These calculated values have been blurred a little, so none is exact

Task: estimate the approximate HSE06 result for N on O's site next to N on O's site in MgO (Fm-3m).
Answer: binding energy (positive if they attract) (between neutral defects) -0.04 eV

Task: estimate the approximate HSE06 result for a nitrogen atom occupying an oxygen lattice site paired with a carbon atom occupying an oxygen lattice site in β-Ga2O3.
Answer: binding energy (positive if they attract) (Fermi level at the conduction band's bottom) 1.09 eV

Task: estimate the approximate HSE06 result for an oxygen vacancy paired with a magnesium atom occupying a hafnium lattice site in orthorhombic HfO2 (Pca2_1, #29).
Answer: binding energy (positive if they attract) (Mg_Hf(-2) + v_O(0) → Mg_Hf–v_O(-2)) -0.17 eV

Task: estimate the approximate HSE06 result for an oxygen self-interstitial paired with an oxygen self-interstitial in α-quartz SiO2.
Answer: binding energy (positive if they attract) (O_i(-1) + O_i(0) → O_i–O_i(-1)) 1.81 eV

Task: estimate the approximate HSE06 result for B on Si's site next to a vacancy of Si in 3C-SiC (F-43m) (remark: B_Si–v_Si can rearrange into a lower defect; v_Si can rearrange into a lower defect).
Answer: binding energy (positive if they attract) (Fermi level at the conduction band's bottom) -0.06 eV

Task: estimate the approximate HSE06 result for a silicon atom occupying an indium lattice site paired with a sulfur atom occupying a phosphorus lattice site in cubic InP (F-43m, #216).
Answer: binding energy (positive if they attract) (S_P(+1) + Si_In(+1) + e⁻ → S_P–Si_In(+1)) -0.31 eV

Task: estimate the approximate HSE06 result for B on Si's site next to Sn on Si's site in diamond cubic Si (Fd-3m).
Answer: binding energy (positive if they attract) (Fermi level at the conduction band's bottom) 0.3 eV

Task: estimate the approximate HSE06 result for O on As's site next to interstitial H in zinc-blende GaAs (F-43m).
Answer: binding energy (positive if they attract) (O_As(+1) + H_i(+1) → O_As–H_i(+2)) 0.92 eV

Task: estimate the approximate HSE06 result for O on P's site next to a vacancy of Ga in zinc-blende GaP (F-43m) (remark: v_Ga can rearrange into a lower defect).
Answer: binding energy (positive if they attract) (Fermi level at mid-gap) 2.47 eV

Task: estimate the approximate HSE06 result for a nitrogen atom occupying an oxygen lattice site paired with a fluorine atom occupying an oxygen lattice site in monoclinic ZrO2 (remark: F_O–N_O(+6) may not be converged).
Answer: binding energy (positive if they attract) (F_O(+1) + N_O(+5) → F_O–N_O(+6)) -0.6 eV

Q: What does approximate HSE06 give for a nitrogen atom occupying an oxygen lattice site paired with an aluminum atom occupying a germanium lattice site in α-quartz GeO2 (P3_121, #152)?
A: The binding energy (positive if they attract) (Al_Ge(-1) + N_O(0) → Al_Ge–N_O(-1)) is -0.4 eV.

Task: estimate the approximate HSE06 result for a manganese atom occupying a gallium lattice site paired with a beryllium atom occupying a gallium lattice site in wurtzite GaN.
Answer: binding energy (positive if they attract) (Be_Ga(-1) + Mn_Ga(+2) → Be_Ga–Mn_Ga(+1)) 1.04 eV

Task: estimate the approximate HSE06 result for an yttrium atom occupying an aluminum lattice site paired with a calcium atom occupying an aluminum lattice site in w-AlN.
Answer: binding energy (positive if they attract) (Ca_Al(-1) + Y_Al(0) → Ca_Al–Y_Al(-1)) -0.62 eV

Q: What does approximate HSE06 give for a germanium atom occupying a lanthanum lattice site paired with a fluorine atom occupying an oxygen lattice site in A-type La2O3 (remark: a level of F_O(0) may be missing)?
A: The binding energy (positive if they attract) (between neutral defects) is 2.59 eV.

Task: estimate the approximate HSE06 result for Al on Si's site next to Hf on Si's site in β-Si3N4 (P63/m).
Answer: binding energy (positive if they attract) (Al_Si(-1) + Hf_Si(0) → Al_Si–Hf_Si(-1)) -0.01 eV

Task: estimate the approximate HSE06 result for a phosphorus atom occupying a silicon lattice site paired with a fluorine atom occupying an oxygen lattice site in sinoite (Si2N2O).
Answer: binding energy (positive if they attract) (F_O(-1) + P_Si(+1) → F_O–P_Si(0)) 1.79 eV

Task: estimate the approximate HSE06 result for Mg on In's site next to N on O's site in bixbyite In2O3 (Ia-3) (remark: the host may rearrange around Mg_In–N_O(+4)).
Answer: binding energy (positive if they attract) (Mg_In(0) + N_O(+4) → Mg_In–N_O(+4)) 2.37 eV

Task: estimate the approximate HSE06 result for a nitrogen atom occupying an oxygen lattice site paired with an indium atom occupying a tin lattice site in tetragonal SnO.
Answer: binding energy (positive if they attract) (In_Sn(-1) + N_O(-1) → In_Sn–N_O(-2)) -0.21 eV

Task: estimate the approximate HSE06 result for P on S's site next to Ti on Mo's site in 2H-MoS2 (P63/mmc).
Answer: binding energy (positive if they attract) (P_S(-1) + Ti_Mo(0) → P_S–Ti_Mo(-1)) 0.11 eV

Task: estimate the approximate HSE06 result for a hydrogen interstitial defect paired with a silicon atom occupying a zinc lattice site in wurtzite ZnO.
Answer: binding energy (positive if they attract) (Fermi level at mid-gap) -0.81 eV

Task: estimate the approximate HSE06 result for a sodium atom occupying a cadmium lattice site paired with a sodium atom occupying a cadmium lattice site in zinc blende CdTe.
Answer: binding energy (positive if they attract) (Na_Cd(-1) + Na_Cd(-1) → Na_Cd–Na_Cd(-2)) -0.18 eV

Task: estimate the approximate HSE06 result for Ge on Al's site next to a vacancy of O in alpha-Al2O3 (R-3c) (remark: Ge_Al–v_O can rearrange into a lower defect).
Answer: binding energy (positive if they attract) (Fermi level at the valence band's top) -0.83 eV

Q: What does approximate HSE06 give for an yttrium atom occupying a titanium lattice site paired with a fluorine atom occupying an oxygen lattice site in anatase (TiO2)?
A: The binding energy (positive if they attract) (F_O(+1) + Y_Ti(-1) → F_O–Y_Ti(0)) is 0.68 eV.

Q: What does approximate HSE06 give for N on S's site next to N on S's site in 2H-WS2 (P63/mmc)?
A: The binding energy (positive if they attract) (N_S(0) + N_S(0) → N_S–N_S(0)) is -0.51 eV.